Surrogate-model predictions

Tb(101̄0) [P6₃/mmc]/Nb₃Au(100) [Pm3̄n] stack
functional: ML-predicted r²SCAN+rVV10
work of separation: 3.3 J/m²

Ca₄As₂O(001) [I4/mmm]/Bi₁₂SiO₂₀(100) [I23] stack
functional: ML-predicted r²SCAN+rVV10
work of separation: 1.4 J/m²

VP(101̄0) [P6₃/mmc]/IrSi(010) [Pnma] stack
functional: ML-predicted r²SCAN+rVV10
work of separation: 2.7 J/m²

Pm-3m NbIr3(110) on C2/c Pd5B2(100)
functional: ML-predicted r²SCAN+rVV10
work of separation: 4.5 J/m²

Tb(101̄0) [P6₃/mmc]/TiO₂(101) [I4₁/amd] stack
functional: ML-predicted r²SCAN+rVV10
remark: this method failed a lab check: work of separation
work of separation: 2.6 J/m²

Na(110) [Im3̄m]/Ti₂AlN(101̄0) [P6₃/mmc] stack
functional: ML-predicted r²SCAN+rVV10
work of separation: 0.8 J/m²

Cmcm Pd3S(110) on Fm-3m NiSi2(110)
functional: ML-predicted r²SCAN+rVV10
work of separation: 2.8 J/m²

Ti₃InN(110) [Pm3̄m]/TiN(100) [Fm3̄m] stack
functional: ML-predicted r²SCAN+rVV10
work of separation: 3.6 J/m²

Pt₃Sn(111)/NaF(110) (rock salt structure)
functional: ML-predicted r²SCAN+rVV10
remark: this method failed a lab check: a work of adhesion's change between two substrates
work of separation: 0.8 J/m²

TbZn(110) [Pm3̄m]/Ta₅N₆(0001) [P6₃/mcm] stack
functional: ML-predicted r²SCAN+rVV10
work of separation: 2.9 J/m²

NiSi₂(111) [Fm3̄m]/Rh(100) [Fm3̄m] stack
functional: ML-predicted r²SCAN+rVV10
work of separation: 4.8 J/m²

TmMg(110) [Pm3̄m]/HfRu(100) [Pm3̄m] stack
functional: ML-predicted r²SCAN+rVV10
work of separation: 4 J/m²

Fd-3m LaPt2(111) on P-3m1 Ge2Sb2Te5(0001)
functional: ML-predicted r²SCAN+rVV10
remark: this method failed a lab check: work of separation
work of separation: 1.6 J/m²

Fe(110)/TaN(101̄0) (tungsten carbide structure)
functional: ML-predicted r²SCAN+rVV10
remark: this method has passed no lab check, and failed one on pairs that react
work of separation: 3.1 J/m²

P6/mmm BaAg5(10-10) on Fd-3m Fe3O4(100)
functional: ML-predicted r²SCAN+rVV10
work of separation: 1.9 J/m²

BaAl₂O₄(0001) [P6₃22]/MgAl₂C₂(0001) [P3̄m1] stack
functional: ML-predicted r²SCAN+rVV10
work of separation: 1.7 J/m²

Pm-3n V3Ge(110) on Pnma Co2Si(100)
functional: ML-predicted r²SCAN+rVV10
work of separation: 5.9 J/m²

HoTe(100) [Fm3̄m]/Pt₂B(101̄0) [P6₃/mmc] stack
functional: ML-predicted r²SCAN+rVV10
work of separation: 2.3 J/m²

SmSF(001) [P4/nmm]/RbSmS₂(101̄4) [R3̄m] stack
functional: ML-predicted r²SCAN+rVV10
work of separation: 0.5 J/m²

I4/mcm Nb5Si3(100) on Im-3m Nb(100)
functional: ML-predicted r²SCAN+rVV10
work of separation: 4.3 J/m²

I4/mmm CsAuCl3(001) on P63mc AlN(11-20)
functional: ML-predicted r²SCAN+rVV10
work of separation: 0.3 J/m²

Fm-3m DyH2(111) on R-3 YI3(0001)
functional: ML-predicted r²SCAN+rVV10
remark: this method failed a lab check: work of separation
work of separation: 0.3 J/m²

PdTe(101̄1) [P6₃/mmc]/Ti₃B₄(001) [Immm] stack
functional: ML-predicted r²SCAN+rVV10
work of separation: 3.1 J/m²

Ta₆S(001) [C2/c]/Ir(111) [Fm3̄m] stack
functional: ML-predicted r²SCAN+rVV10
work of separation: 5.7 J/m²

TiN(001)/Sc₂Si₂O₇(110) (thortveitite structure)
functional: ML-predicted r²SCAN+rVV10
remark: this method failed a lab check: a work of adhesion's change between two substrates
work of separation: 0.9 J/m²

YB₁₂(100) [Fm3̄m]/Bi₂Ru₂O₇(100) [Fd3̄m] stack
functional: ML-predicted r²SCAN+rVV10
work of separation: 3.2 J/m²

ZrGe(110) [Pnma]/LaRh(010) [Cmcm] stack
functional: ML-predicted r²SCAN+rVV10
work of separation: 1.9 J/m²

Bi₂GeTe₄(0001) [R3̄m]/ZnTe(111)B [F4̄3m] stack
functional: ML-predicted r²SCAN+rVV10
work of separation: 0.3 J/m²

P3121 IrGe4(10-10) on Pnma FeB(110)
functional: ML-predicted r²SCAN+rVV10
work of separation: 2.4 J/m²

LuMg(110) [Pm3̄m]/RbHoSe₂(101̄4) [R3̄m] stack
functional: ML-predicted r²SCAN+rVV10
remark: this method failed a lab check: work of separation
work of separation: 1.1 J/m²

Hf₅Ge₃(101̄0) [P6₃/mcm]/V₃S(100) [I4̄2m] stack
functional: ML-predicted r²SCAN+rVV10
work of separation: 4 J/m²

ZrTe₅(010) [Cmcm]/NiAs(101̄1) [P6₃/mmc] stack
functional: ML-predicted r²SCAN+rVV10
work of separation: 0.7 J/m²